Surrogate-model predictions

We ran estimated DFT-HSE06 on W on Hf's site next to interstitial Cu in HfO2 (Pca21) and found that its pairing energy (positive if bound) for neutral defects is 1.17 eV.
When an iron dopant on a zirconium site adjacent to the iron interstitial (Fe<sub>Zr</sub>–Fe<sub>i</sub>) in monoclinic zirconium(IV) oxide is calculated with estimated DFT-HSE06, the pairing energy (positive if bound) for (Fe<sub>Zr</sub>-Fe<sub>i</sub>)<sup>2-</sup> formed from Fe<sub>Zr</sub><sup>2-</sup> + Fe<sub>i</sub><sup>0</sup> is 0.54 eV.
When an arsenic dopant on an aluminum site adjacent to a titanium dopant on an aluminum site (As<sub>Al</sub>–Ti<sub>Al</sub>) in alpha-aluminum(III) oxide (R-3c) is calculated with ML-DFT-HSE06, the pairing energy (positive if bound) for (As<sub>Al</sub>-Ti<sub>Al</sub>)<sup>0</sup> formed from As<sub>Al</sub><sup>0</sup> + Ti<sub>Al</sub><sup>0</sup> is 0.3 eV.